Surrogate-model predictions for known or invented materials (not first-principles results)

Within ML-r²SCAN+rVV10, trigonal cesium technetium chloride Cs<sub>2</sub>TcCl<sub>8</sub> (P-31m) is found to have an energy separation to the next conduction band of 0.07 eV.

Within ML-DFT-r2SCAN, BaNbO2N (P4mm) is found to have an energy separation to the next conduction band of 1.89 eV.

orthorhombic potassium trifluoroberyllate (P2<sub>1</sub>2<sub>1</sub>2<sub>1</sub>) was studied in ML-DFT-r2SCAN, where its energy separation to the next conduction band equals 1.36 eV.

Within ML-r²SCAN+rVV10, monoclinic C<sub>2</sub>H<sub>6</sub>CsNO<sub>4</sub>Te<sub>2</sub> (P2<sub>1</sub>/c) is found to have an energy separation to the next conduction band of 0.01 eV.

Within ML-DFT-r2SCAN, RaZrO3 (I4/mcm) is found to have an energy separation to the next conduction band of 0.00 eV.

orthorhombic MoBa<sub>3</sub>O<sub>5</sub>Br<sub>2</sub> (Cmcm) was studied in ML-DFT-r2SCAN, where its energy separation to the next conduction band equals 0.02 eV.

Sr2MgSb2 (Ibam) was studied in ML-r²SCAN+rVV10, where its energy separation to the next conduction band equals 0.27 eV.

triclinic MgHg<sub>2</sub>Te<sub>3</sub>MoS<sub>3</sub> (P-1) was studied in ML-r²SCAN+rVV10, where its energy separation to the next conduction band equals 0.40 eV.

Sr2SeS (Pmmn) was studied in ML-r²SCAN+rVV10, where its energy separation to the next conduction band equals 0.02 eV.

Within ML-DFT-r2SCAN, Ni3SrO4 (Pmn21) is found to have an energy separation to the next conduction band of 0.06 eV.

monoclinic ordered Rb<sub>0.5</sub>Na<sub>0.5</sub>F (C2/c) was studied in ML-DFT-r2SCAN, where its energy separation to the next conduction band equals 2.17 eV.

triclinic CuGa<sub>2</sub>NpBaSiSe<sub>7</sub> (P1) was studied in ML-DFT-r2SCAN, where its energy separation to the next conduction band equals 0.20 eV.

Within ML-r²SCAN+rVV10, orthorhombic lanthanum arsenide La<sub>3</sub>As<sub>4</sub> (Fdd2) is found to have an energy separation to the next conduction band of 0.06 eV.

monoclinic C<sub>10</sub>H<sub>10</sub>MgO<sub>8</sub>Te<sub>2</sub> (C2/c) was studied in ML-r²SCAN+rVV10, where its energy separation to the next conduction band equals 0.02 eV.

monoclinic NH<sub>4</sub>NaBeF<sub>4</sub> (P2<sub>1</sub>) was studied in ML-DFT-r2SCAN, where its energy separation to the next conduction band equals 2.30 eV.

Within ML-r²SCAN+rVV10, monoclinic C<sub>8</sub>H<sub>18</sub>Cl<sub>4</sub>O<sub>5</sub> (C2) is found to have an energy separation to the next conduction band of 0.07 eV.

tetragonal potassium cadmium tin oxide K<sub>2</sub>CdSnO<sub>4</sub> (I-4) was studied in ML-DFT-r2SCAN, where its energy separation to the next conduction band equals 4.21 eV.

Within ML-r²SCAN+rVV10, NaAcS2 (R-3m) is found to have an energy separation to the next conduction band of 2.13 eV.

Within ML-DFT-r2SCAN, monoclinic La<sub>5</sub>O<sub>4</sub>Cl<sub>7</sub> (C2) is found to have an energy separation to the next conduction band of 0.12 eV.

Within ML-DFT-r2SCAN, orthorhombic PtV<sub>7</sub>Y<sub>21</sub>SeO<sub>45</sub> (Cmm2) is found to have an energy separation to the next conduction band of 0.03 eV.

Within ML-DFT-r2SCAN, tetragonal thallium potassium oxide TlKO<sub>2</sub> (P4<sub>2</sub>/mmc) is found to have an energy separation to the next conduction band of 2.53 eV.

Within ML-DFT-r2SCAN, monoclinic CaH<sub>6</sub>Pt (P2<sub>1</sub>/m) is found to have an energy separation to the next conduction band of 1.26 eV.

Within ML-r²SCAN+rVV10, BiSb3Se6 (P21/m) is found to have an energy separation to the next conduction band of 0.22 eV.

Within ML-r²SCAN+rVV10, P11H18Se4O2S2 (P-1) is found to have an energy separation to the next conduction band of 0.13 eV.